All values below are estimates from a machine-learned model of what the named method would give, not calculations or measurements. Some random noise has been added.

For the work of separation for NiAl(110)/TiC(110) (rock salt structure) with 0.29 ML of hydrogen between film and substrate (remark: not checked against measurements), the estimated DFT (r2SCAN) value is 2.61 J/m².
The estimated DFT (r2SCAN) value of the segregation energy (minimum dopant energy over interface sites minus its energy within the semiconductor) for a substitutional antimony atom placed at the amorphous HfO2-on-Si(100) interface (remark: an idealized interface; a learned potential made the glass) is -0.72 eV.
System: interstitial manganese at the interface between WB and Si(110) (remark: an idealized interface); functional: estimated DFT (r2SCAN); segregation energy (dopant energy at the best interface site minus that inside the semiconductor): about -2.3 eV.
Next is an extra vanadium atom between lattice sites at the interface of Pt3Si on Ge(100) (remark: an idealized interface), where estimated DFT (r2SCAN) puts the bulk-to-interface transfer energy (dopant energy at the best interface site minus that in the semiconductor) at about -2.96 eV.
The predicted relaxed film-substrate work of separation for the Al(111)/MgF2(110) (rutile structure) interface after the addition of an amount of oxygen equivalent to 0.75 ML (remark: not checked against measurements), using estimated DFT (r2SCAN), is 0.7 J/m².
In estimated DFT (r2SCAN), the film-substrate work of separation (including relaxation, with the impurity remaining on the surface where it is more stable) associated with the Mg(0001)/NbC(001) (rock salt structure) stack with chlorine at 0.67 monolayer coverage between the layers (remark: not checked against measurements) is 0.41 J/m².
The estimated hybrid DFT (HSE06) binding energy for neutral pair from neutral constituents (energy cost of separating the pair) for the Hf_La–Si_O center in A-La₂O₃ is about 2.4 eV.
Evaluating the relaxed interfacial work of separation for the interface between Ru(0001) and B-terminated ScB2(11-21) (aluminium diboride structure) containing silicon at a dose of 6.4e14 cm^-2 (remark: this method has passed no lab check, and failed one on pairs that react) with estimated r2SCAN+rVV10 gives 3.61 J/m².
Method: estimated hybrid DFT (HSE06); property: binding energy Eb (neutral pair from neutral constituents, positive means attraction); structure: B on Si's site next to interstitial W in diamond cubic Si (Fd-3m); value: 1.7 eV.
Within estimated DFT (r2SCAN), the minimum segregation energy (interface minus semiconductor interior, at the most favourable site) for an interstitial zinc atom at the junction of Tl and Si(100) (remark: an idealized interface) comes to -1.7 eV.
Our estimated hybrid DFT (HSE06) estimate of the binding energy (positive if they attract) (between neutral defects) for a defect pair of a Cl interstitial and an Ag-on-Sn substitution (Cl_i–Ag_Sn) in α-tin(II) oxide (P4/nmm) is 0.77 eV.
In the estimated DFT (r2SCAN) description of the Pt_i defect at the interface of Ge(100) with an overlayer of Re (hcp) (remark: an idealized interface), the energy of segregation (dopant at the optimal interface site minus dopant in the semiconductor) is about -2.26 eV.
For a complex of a niobium-for-silicon substitution and a zirconium-for-silicon substitution in zinc-blende Si₀.₅Ge₀.₅ (ordered mixed crystal), we find the estimated hybrid DFT (HSE06) pairing energy (neutral pair from neutral constituents, energy cost of separating the pair) to be about 0.25 eV.
Modelling the aluminum-on-Si substitution where TiSb meets SiGe(100) (remark: an idealized interface) with estimated DFT (r2SCAN), one finds that the minimum segregation energy (interface minus semiconductor interior, at the most favourable site) is -1.3 eV.
The pairing energy for neutral defects (> 0 is attractive) obtained with estimated hybrid DFT (HSE06) for a pair made of Li at the Si position and Sc at the Si position in zinc-blende SiGe (F-43m, No. 216, ordered alloy phase) is 2.07 eV.
The predicted pairing energy for neutral defects (positive if bound) for a nearest-neighbor Cd_{Hf}–Ti_{i} pair in ZrHfO4 (Pc, monoclinic, chemically ordered alloy), using estimated hybrid DFT (HSE06), is about 6.3 eV.
Modelling a single indium atom replacing Si at the SiGe(110) face beneath a layer of La (remark: an idealized interface) with estimated DFT (r2SCAN), one finds that the energy of segregation (dopant at the optimal interface site minus dopant in the semiconductor) is about -0.7 eV.
